Estimated by a model fitted to DFT

LaOF (001) (P4/nmm) covered by MgSiAs<sub>2</sub> (001) (I-42d) was studied in ML-predicted r2SCAN+rVV10, where its work of separation W<sub>sep</sub> equals 1.37 J/m².
Within ML-predicted r2SCAN+rVV10, RbTmS<sub>2</sub> (10-11) (R-3m) covered by TlBiS<sub>2</sub> (01-12) (R-3m) is found to have a work of separation W<sub>sep</sub> of 0.69 J/m².
Within ML-predicted r2SCAN+rVV10, BeF<sub>2</sub> (10-10) (P3<sub>1</sub>21) covered by BaAu<sub>2</sub>P<sub>4</sub> (001) (Fddd) is found to have a work of separation W<sub>sep</sub> of 0.68 J/m².
Within ML-predicted r2SCAN+rVV10, P63/mmc Co(10-10) on Cmce Ba2PdF6(100) (remark: this method failed a lab check: work of separation) is found to have a work of separation W<sub>sep</sub> of 0.91 J/m².
SnS<sub>2</sub> (0001) (P-3m1) covered by Nb<sub>3</sub>Ge (111) (Pm-3n) was studied in ML-predicted r2SCAN+rVV10 (remark: this method failed a lab check: work of separation), where its work of separation W<sub>sep</sub> equals 3.46 J/m².
Within ML-predicted r2SCAN+rVV10, Fd-3m Ti2C(100) on Fm-3m PbS(100) (remark: this method failed a lab check: work of separation) is found to have a work of separation W<sub>sep</sub> of 2.61 J/m².
In (110) (I4/mmm) covered by Sc<sub>5</sub>Si<sub>3</sub> (10-10) (P6<sub>3</sub>/mcm) was studied in ML-predicted r2SCAN+rVV10, where its work of separation W<sub>sep</sub> equals 2.15 J/m².
Within ML-predicted r2SCAN+rVV10, CuAu (110) (P4/mmm) covered by K (110) (Im-3m) is found to have a work of separation W<sub>sep</sub> of 1.24 J/m².
Ba<sub>3</sub>As<sub>14</sub> (010) (P2<sub>1</sub>/c) covered by RbHoSe<sub>2</sub> (10-11) (R-3m) was studied in ML-predicted r2SCAN+rVV10, where its work of separation W<sub>sep</sub> equals 0.52 J/m².
Within ML-predicted r2SCAN+rVV10, MgPd (110) (Pm-3m) covered by Sm (0001) (P6<sub>3</sub>/mmc) is found to have a work of separation W<sub>sep</sub> of 2.29 J/m².
Within ML-predicted r2SCAN+rVV10, AlAs (110) (F-43m) covered by InI (001) (Cmcm) is found to have a work of separation W<sub>sep</sub> of 0.52 J/m².
Within ML-predicted r2SCAN+rVV10, NiTiO<sub>3</sub> (0001) (R-3) covered by Si<sub>2</sub>N<sub>2</sub>O (010) (Cmc2<sub>1</sub>) is found to have a work of separation W<sub>sep</sub> of 2.18 J/m².